Machine-learning estimates, not calculations

Crystal; Functional; Remark; Result
TiN(001)/Mg-ended MgB2(0001) (aluminium diboride structure) interface; estimated r²SCAN+rVV10; this method has passed no lab check, and failed one on pairs that react; interface separation energy 1.06 J/m²
CsCl-type LiTl(111)/layered LiNbO2(0001) stack; estimated r²SCAN+rVV10; this method failed a lab check: work of separation; work of separation per unit area 1.29 J/m²
tetragonal MgSiAs2(001)/cubic CsCl(100) stack; estimated r²SCAN+rVV10; -; work of separation per unit area 0.96 J/m²
P63/mmc Ti3SiC2(0001) on P42/nmc ZrO2(001); estimated r²SCAN+rVV10; this method failed a lab check: work of separation; work of separation per unit area 3.31 J/m²
hexagonal AuSn(0001)/antiperovskite Ti3InN(111) stack; estimated r²SCAN+rVV10; -; work of separation per unit area 2.64 J/m²
Mg(0001)/TaN(001) (rock salt structure) interface; estimated r²SCAN+rVV10; this method has passed no lab check, and failed one on pairs that react; interface separation energy 1.39 J/m²
cubic Cu3Au(111)/tetragonal MgH2(101) stack; estimated r²SCAN+rVV10; this method failed a lab check: work of separation; work of separation per unit area 1.6 J/m²
orthorhombic Ti3B4(001)/rhombohedral RbTmO2(10-11) stack; estimated r²SCAN+rVV10; this method failed a lab check: work of separation; work of separation per unit area 1.19 J/m²
Cmcm CaTi2O4(001) on Pm-3m TiTc(100); estimated r²SCAN+rVV10; -; work of separation per unit area 2.63 J/m²
Im-3m Ta(111) on P4/nmm LaCuOS(001); estimated r²SCAN+rVV10; this method failed a lab check: work of separation; work of separation per unit area 3.49 J/m²
tetragonal Pd4Se(100)/orthorhombic Bi2SiO5(100) stack; estimated r²SCAN+rVV10; this method failed a lab check: work of separation; work of separation per unit area 1.73 J/m²
orthorhombic Sr2Nb2O7(010)/cubic BaSnO3(110) stack; estimated r²SCAN+rVV10; -; work of separation per unit area 1.16 J/m²
tetragonal Sm2O2Te(101)/cubic AlP(111)B stack; estimated r²SCAN+rVV10; -; work of separation per unit area 0.7 J/m²
cubic Ir(111)/bcc Na(111) stack; estimated r²SCAN+rVV10; -; work of separation per unit area 1.97 J/m²
Cmcm FeAl6(111) on Pm-3m YbPd(110); estimated r²SCAN+rVV10; -; work of separation per unit area 2.52 J/m²
Pm-3n Mo3Ga(111) on F-43m BAs(111)A; estimated r²SCAN+rVV10; this method failed a lab check: work of separation; work of separation per unit area 3.69 J/m²